{"formula": "Au₂Se", "sg": "P6₃/mmc, no. 194", "xc": "ML-r²SCAN", "room-temperature resistivity [μΩ·cm]": 48}
{"formula": "TiAl2Zn5Cu4", "sg": "Cmmm", "xc": "ML-r²SCAN", "room-temperature resistivity [μΩ·cm]": 19}
{"formula": "Au₃Ni₄Fe₈SN₄", "sg": "P4/mmm, no. 123", "xc": "ML-r²SCAN", "room-temperature resistivity [μΩ·cm]": 51}
{"formula": "AlMoCo₂", "sg": "Fm3̄m, no. 225", "xc": "ML-r²SCAN", "room-temperature resistivity [μΩ·cm]": 47}
{"formula": "CrMoAs₂", "sg": "Pmn2₁, no. 31", "xc": "ML-r²SCAN", "room-temperature resistivity [μΩ·cm]": 75}
{"formula": "Ta₅P₂", "sg": "I4/mmm, no. 139", "xc": "ML-PBEsol + SOC", "room-temperature resistivity [μΩ·cm]": 42}
{"formula": "ScNb2Al", "sg": "P4/mmm", "xc": "ML-r²SCAN", "room-temperature resistivity [μΩ·cm]": 48}
{"formula": "LaFeSi₃Pd₄", "sg": "P4/nmm, no. 129", "xc": "ML-GGA-PBEsol", "room-temperature resistivity [μΩ·cm]": 56}
{"formula": "Mo₂Ni₅Co₅Hf₁₂", "sg": "P6₃/mmc, no. 194", "xc": "ML-r²SCAN", "room-temperature resistivity [μΩ·cm]": 131}
{"formula": "YAuAl", "sg": "P-62m", "xc": "ML-PBEsol + SOC", "room-temperature resistivity [μΩ·cm]": 38}
{"formula": "TaHf₃N₄", "sg": "Pm3̄m, no. 221", "xc": "ML-r²SCAN", "room-temperature resistivity [μΩ·cm]": 19}
{"formula": "YGe", "sg": "P2₁3, no. 198", "xc": "ML-PBEsol + SOC", "room-temperature resistivity [μΩ·cm]": 106}
{"formula": "GaCu₂Ba", "sg": "Pmmn, no. 59", "xc": "ML-r²SCAN", "room-temperature resistivity [μΩ·cm]": 29}
{"formula": "TlPtY", "sg": "P6₃/mmc, no. 194", "xc": "ML-GGA-PBEsol", "room-temperature resistivity [μΩ·cm]": 35}
{"formula": "Co₄ZrGe₂", "sg": "P4₂/mnm, no. 136", "xc": "ML-r²SCAN", "room-temperature resistivity [μΩ·cm]": 51}
{"formula": "Mn3Pb", "sg": "Fm-3m", "xc": "ML-r²SCAN", "room-temperature resistivity [μΩ·cm]": 40}
{"formula": "MoTi₂Lu₄S₆", "sg": "P3̄m1, no. 164", "xc": "ML-GGA-PBEsol", "room-temperature resistivity [μΩ·cm]": 80}
{"formula": "Pd₉AlMn₂Sc₂Y₂", "sg": "P4/mmm, no. 123", "xc": "ML-r²SCAN", "room-temperature resistivity [μΩ·cm]": 17}
{"formula": "Ga₂Ti₂Hf", "sg": "P4/mbm, no. 127", "xc": "ML-r²SCAN", "room-temperature resistivity [μΩ·cm]": 74}
{"formula": "SnPu₄Ge₃Te₄", "sg": "P4̄2m, no. 111", "xc": "ML-r²SCAN", "room-temperature resistivity [μΩ·cm]": 80}
{"formula": "RhMg₂Ca", "sg": "Cmcm, no. 63", "xc": "ML-PBEsol + SOC", "room-temperature resistivity [μΩ·cm]": 18}
{"formula": "Ta9NiRhAu", "sg": "Pm-3", "xc": "ML-r²SCAN", "room-temperature resistivity [μΩ·cm]": 86}
{"formula": "RbSrNb2O5", "sg": "Fm-3m", "xc": "ML-r²SCAN", "room-temperature resistivity [μΩ·cm]": 18}
{"formula": "Cr₂Pd₆Y₃", "sg": "Im3̄m, no. 229", "xc": "ML-r²SCAN", "room-temperature resistivity [μΩ·cm]": 58}
{"formula": "PdNi₃La₄", "sg": "Pmm2, no. 25", "xc": "ML-r²SCAN", "room-temperature resistivity [μΩ·cm]": 38}
{"formula": "Bi₇Cu₅Cd₃Zr₁₂", "sg": "P4̄m2, no. 115", "xc": "ML-PBEsol + SOC", "room-temperature resistivity [μΩ·cm]": 69}
{"formula": "Ac5CuGa3", "sg": "P63/mcm", "xc": "ML-r²SCAN", "room-temperature resistivity [μΩ·cm]": 199}
{"formula": "S2In", "sg": "I4/mcm", "xc": "ML-PBEsol + SOC", "room-temperature resistivity [μΩ·cm]": 42}
{"formula": "Sn₂NiInZnHo", "sg": "P6̄2m, no. 189", "xc": "ML-r²SCAN", "room-temperature resistivity [μΩ·cm]": 33}
{"formula": "Pt₄Ag₂₀Ga₆Y₅", "sg": "P4/mmm, no. 123", "xc": "ML-r²SCAN", "room-temperature resistivity [μΩ·cm]": 29}
{"formula": "Pt₃Y₂Si₅", "sg": "P4₂/n, no. 86", "xc": "ML-r²SCAN", "room-temperature resistivity [μΩ·cm]": 48}
{"formula": "Ti3Li3N", "sg": "Cmcm", "xc": "ML-r²SCAN", "room-temperature resistivity [μΩ·cm]": 55}